* GaN(0001) contacted by YAu: ML-r2SCAN with HSE06 band edges (remark: this method failed a lab check) n-type barrier height 1.12 eV
* 3C-SiC(110) contacted by Gd3Si5: ML-r2SCAN with HSE06 band edges (remark: this method failed a lab check; 4f levels left out) n-type barrier height 0.53 eV
* Si(110) contacted by Sc5Si3, with Mo segregation: ML-r2SCAN with HSE06 band edges (remark: this method failed a lab check) n-type barrier height 0.26 eV
* SiGe(110) contacted by ScIr2: ML-r2SCAN with HSE06 band edges (remark: this method failed a lab check) n-type barrier height 0.65 eV
* BeAu on β-Ga2O3(-201): ML-r2SCAN with HSE06 band edges (remark: this method failed a lab check) n-type barrier height -0.17 eV
* AlGaN2(10-10) contacted by Cr: ML-r2SCAN with HSE06 band edges (remark: this method failed a lab check) n-type barrier height 1.68 eV
* Si(001) contacted by NbC, with Mo segregation: ML-r2SCAN with HSE06 band edges (remark: this method failed a lab check) n-type barrier height 0.41 eV
* 6H-SiC(0001) contacted by GdB2: ML-r2SCAN with HSE06 band edges (remark: this method failed a lab check; 4f levels left out) n-type barrier height 1.05 eV
* ZnS(001) contacted by TiNi: ML-r2SCAN with HSE06 band edges (remark: this method failed a lab check) n-type barrier height 1.03 eV
* Ga2AsSb(001) contacted by Ni2In3: ML-r2SCAN with HSE06 band edges (remark: this method failed a lab check) n-type barrier height 0.15 eV
* AlN(000-1) contacted by Mg2La: ML-r2SCAN with HSE06 band edges (remark: this method failed a lab check) n-type barrier height 1.93 eV
* Pd2Ge on Ge(001): ML-r2SCAN with HSE06 band edges (remark: this method failed a lab check) n-type barrier height 0.65 eV
* Si(001) contacted by LaC2: ML-r2SCAN with HSE06 band edges (remark: this method failed a lab check) n-type barrier height 0.23 eV
* H-terminated diamond(110) contacted by W2B: ML-r2SCAN with HSE06 band edges (remark: this method failed a lab check) n-type barrier height 4.89 eV
* GaN(10-10) contacted by Nb3Ga2: ML-r2SCAN with HSE06 band edges (remark: this method failed a lab check) n-type barrier height 0.97 eV
* AlN(10-10) contacted by PtGa2: ML-r2SCAN with HSE06 band edges (remark: this method failed a lab check) n-type barrier height 2.97 eV
* α-Ga2O3(11-20) contacted by VSi2: ML-r2SCAN with HSE06 band edges (remark: this method failed a lab check) n-type barrier height 0.30 eV
* NiBi2 on CdZnTe2(110): ML-r2SCAN with HSE06 band edges (remark: this method failed a lab check) n-type barrier height 0.72 eV
* Cd2SeTe(110) contacted by MoIr3: ML-r2SCAN with HSE06 band edges (remark: this method failed a lab check) n-type barrier height -0.27 eV
* InGaP2(001) contacted by PtAl2: ML-r2SCAN with HSE06 band edges (remark: this method failed a lab check) n-type barrier height 0.90 eV
* YS on SiGe(001): ML-r2SCAN with HSE06 band edges (remark: this method failed a lab check) n-type barrier height 0.82 eV
* O-terminated diamond(110) contacted by HfNi2Si2: ML-r2SCAN with HSE06 band edges (remark: this method failed a lab check) n-type barrier height 3.11 eV
* Nb3Ir on GaSb(001): ML-r2SCAN with HSE06 band edges (remark: this method failed a lab check) n-type barrier height 0.43 eV
* AlGaAs2(001) contacted by Ti3Rh5: ML-r2SCAN with HSE06 band edges (remark: this method failed a lab check) n-type barrier height 0.88 eV